Machine-learning estimates, not calculations

## tetragonal InGaSb2 (100) [zincblende (110)] with a cubic PbTe (110) overlayer
estimated r2SCAN+rVV10 results
work of separation (WoS): 0.81 J/m2

## monoclinic Cu2GeSe3 (010) with a cubic SrTl (110) overlayer
estimated r2SCAN+rVV10 results
remark: this method failed a lab check: work of separation
work of separation (WoS): 1.59 J/m2

## full-Heusler Co2MnGe (111) with a hexagonal Pt2B (0001) overlayer
estimated r2SCAN+rVV10 results
work of separation (WoS): 4.16 J/m2

## tetragonal Mo5Si3 (101) with an orthorhombic IrGe (011) overlayer
estimated r2SCAN+rVV10 results
work of separation (WoS): 3.43 J/m2

## cubic V3Sn (100) with a L12 ScRh3 (100) overlayer
estimated r2SCAN+rVV10 results
work of separation (WoS): 5.26 J/m2

## rhombohedral TlBiS2 (10-14) with a cubic CaSe (100) overlayer
estimated r2SCAN+rVV10 results
work of separation (WoS): 0.96 J/m2

## Pnma Ru2Si(100) on P63/mmc Tb(0001)
estimated r2SCAN+rVV10 results
work of separation (WoS): 4.64 J/m2

## cubic Rb2SnCl6 (100) with a tetragonal TaO2 (110) overlayer
estimated r2SCAN+rVV10 results
remark: this method failed a lab check: work of separation
work of separation (WoS): 0.74 J/m2

## hexagonal CrSb (0001) with a cubic CoSi (100) overlayer
estimated r2SCAN+rVV10 results
work of separation (WoS): 2.91 J/m2

## hexagonal Sc5Ge3 (0001) with a FeB-type ZrGe (001) overlayer
estimated r2SCAN+rVV10 results
work of separation (WoS): 2.47 J/m2

## Cmcm YGe3(010) on I4/mmm Y2BiO2(103)
estimated r2SCAN+rVV10 results
work of separation (WoS): 1.66 J/m2

## hexagonal SrCuAs (10-10) with a chalcopyrite CuAlTe2 (001) overlayer
estimated r2SCAN+rVV10 results
work of separation (WoS): 1.21 J/m2

## cubic GaSb (110) with a rhombohedral RbTmO2 (10-14) overlayer
estimated r2SCAN+rVV10 results
work of separation (WoS): 0.54 J/m2

## orthorhombic Pd7Se4 (010) with a cubic LaSe (100) overlayer
estimated r2SCAN+rVV10 results
work of separation (WoS): 2.34 J/m2

## rutile-type IrO2 (101) with a hexagonal Ru (0001) overlayer
estimated r2SCAN+rVV10 results
work of separation (WoS): 3.52 J/m2

## cementite-type Cr3C (001) with a tetragonal TaAs (103) overlayer
estimated r2SCAN+rVV10 results
work of separation (WoS): 4.11 J/m2